Within ML-DD-RSH-CAM with spin-orbit coupling, double perovskite Ca2ScNbO6 is found to have an estimated band gap of 6.16 eV.

Within ML-HSE06, SrHfP2O8 [C2/m, monoclinic] is found to have an estimated band gap of 6.65 eV.

Within ML-HSE06, NaLiLaInSe4 [I4mm, tetragonal] is found to have an estimated band gap of 1.16 eV.

Within ML-HSE06, GaMoSbO6 [P42nm, tetragonal] is found to have an estimated band gap of 1.78 eV.

Within ML-HSE06, CuRh2F8 [P21/c, monoclinic] is found to have an estimated band gap of 2.72 eV.

Within ML-HSEsol, Nd2TiO5 [Cmc21, orthorhombic] (remark: 4f levels left out) is found to have an estimated band gap of 5.15 eV.

CaSn2F6 [C2/c, monoclinic] was studied in ML-HSE06, where its estimated band gap equals 4.53 eV.

Within ML-HSE06, RbEuF3 [Pnma, orthorhombic] is found to have an estimated band gap of 2.23 eV.

Within ML-HSE06, Ba4(CN2)N2 [Pnma, orthorhombic] is found to have an estimated band gap of 1.98 eV.

Within ML-HSE06, BeIn2SiS4 [P2/c, monoclinic] is found to have an estimated band gap of 1.64 eV.

K6Te2PtBr5F2 [C2/m, monoclinic] was studied in ML-HSE06, where its estimated band gap equals 0.87 eV.

MgCdZnNP [P3m1, trigonal] was studied in ML-HSE06, where its estimated band gap equals 0.77 eV.

Within ML-PBE0, RbSc2SbO6 [C2/m, monoclinic] is found to have an estimated band gap of 6.08 eV.

Within ML-HSE06, Be5Sb2Te4 [I41/amd] is found to have an estimated band gap of 1.44 eV.

Within ML-HSE06, TiSnSe2 [P-6m2, hexagonal] is found to have an estimated band gap of 0.00 eV.

Mn3Si3Te2O16 [Cm] was studied in ML-HSE06, where its estimated band gap equals 1.56 eV.

Within ML-HSE06, Ba10Sn5B2Rh3O30 [Cm, monoclinic] is found to have an estimated band gap of 1.18 eV.

Within ML-HSE06, Rb3ZrF7 [Cm, monoclinic] is found to have an estimated band gap of 8.09 eV.

Within ML-evGW0, Mg3GeO [C2/c, monoclinic] is found to have an estimated band gap of 1.34 eV.

Within ML-HSE06, Mg3Zn2Co3Cu2O10 [Pnma, orthorhombic] is found to have an estimated band gap of 2.50 eV.

Ca4Br4NO3 [Cm, monoclinic] was studied in ML-HSE06, where its estimated band gap equals 2.73 eV.

Within ML-HSE06, Na6Mg(SO4)4 [P21/c] is found to have an estimated band gap of 7.36 eV.

YAgBaTe3 [R3m, rhombohedral] was studied in ML-G0W0 with spin-orbit coupling, where its estimated band gap equals 1.63 eV.

RbPCl6 [C2/c, monoclinic] was studied in ML-HSE06, where its estimated band gap equals 3.29 eV.

CaGa3I9Br [Cm, monoclinic] was studied in ML-HSE06, where its estimated band gap equals 2.68 eV.

Within ML-HSE06, Cd2SbP2I [C2/c] is found to have an estimated band gap of 1.86 eV.

CsLu(AsO4)F [Pna21] was studied in ML-HSEsol, where its estimated band gap equals 6.13 eV.

Th3HfO8 [Pm-3m, cubic] was studied in ML-HSE06, where its estimated band gap equals 5.17 eV.

Within ML-HSE06, K5AmCuF12 [Ia-3] is found to have an estimated band gap of 2.58 eV.

Fe3La7O13F [R3c, rhombohedral] was studied in ML-HSE06, where its estimated band gap equals 2.84 eV.

CaAl2Cl8 [I41/acd, tetragonal] was studied in ML-HSE06, where its estimated band gap equals 6.82 eV.

Within ML-HSE06, Ca3Zr2O6 [I4/mmm, tetragonal] is found to have an estimated band gap of 0.00 eV.